Y4CoB14 [P4/mnc]; ML-DFT-r2SCAN; energy of formation: -0.66 eV/atom
GdO6Y3 [C2, #5], (001) slab; ML-r2SCAN+U; ionization energy: 4.82 eV